Estimated by a model fitted to DFT

Crystal & Space group & System & Functional & Remark & Result \\
\hline
BAs & F-43m & Mo on interstitial sites [0], zinc-blende & estimated r2SCAN & - & migration barrier 2.52 eV \\
2H-WSe2 & - & nearest-neighbour configuration of one C atom in an interstitial position and interstitial K & ML-HSE06 & shallow levels aren't counted & thermodynamic charge transition level (+3/+2) from the valence band 0.32 eV \\
AlN & - & interstitial Fe atom in the +1 charge state, wurtzite & estimated r2SCAN & - & migration enthalpy 1.21 eV \\
zinc-blende ZnSe & F-43m & I substituting for Se and a single Li interstitial side by side & ML-predicted HSE06 & - & binding energy (positive if they attract) (between neutral defects) -0.37 eV \\
zinc-blende GaP & - & first-neighbour pair formed by substitutional Ta on the Ga site and the F_P substitutional defect & surrogate HSE06 & - & charge-conserving binding energy for F_P(-1) + Ta_Ga(0) → F_P–Ta_Ga(-1) 1.36 eV \\
HfO2 & P21/c & B interstitial in the +1 charge state, monoclinic & estimated r2SCAN & - & migration enthalpy 1.45 eV \\
wurtzite ZnO & - & phosphorus atom occupying an oxygen site next to a zinc interstitial & ML-predicted HSE06 & - & binding energy (positive if they attract) (Fermi level at the conduction band's bottom) 1.75 eV \\
zinc-blende GaAs & - & nearest-neighbour pair of the Mo_Ga substitutional defect and the P_As substitutional defect & ML-predicted HSE06 & shallow levels aren't counted & +1/0 ionization level above the VBM 0.69 eV \\
4H-SiC & - & N occupying one C site next to Pt on the C sublattice & surrogate HSE06 & - & pair binding energy for a Fermi level at mid-gap 0.38 eV \\
HfZrO4 & Pc & Mn_i defect next to the C-on-O substitution, an ordered alloy & ML-HSE06 & - & binding energy (positive if they attract) (C_O(+2) + Mn_i(+1) → C_O–Mn_i(+3)) 1.34 eV \\
Sc2O3 & - & vacancy-mediated Mo_Sc (V_Sc partner) [-2], bixbyite & ML-r2SCAN & - & migration barrier 3.21 eV \\
wurtzite GaN & - & B on the Ga sublattice next to substitutional B on the Ga site & surrogate HSE06 & - & binding energy (positive if they attract) (B_Ga(0) + B_Ga(0) → B_Ga–B_Ga(0)) -0.05 eV \\
rutile SnO2 & - & Ca on Sn's site next to N on O's site & estimated HSE06 & - & complex binding energy with E_F at mid-gap 1.52 eV \\
2H-MoS2 & P63/mmc & F in place of one S atom beside Be substituting for Mo & ML-predicted HSE06 & - & binding energy in the neutral charge state 1.88 eV \\
α-BeO & - & first-neighbour pair formed by B occupying one Be site and substitutional La on the Be site & ML-predicted HSE06 & - & pair binding energy at total charge 0 1.84 eV \\
diamond & - & nearest-neighbor pair of a F interstitial and Sn on the C site & estimated HSE06 & - & binding energy of the 0 complex 1.04 eV \\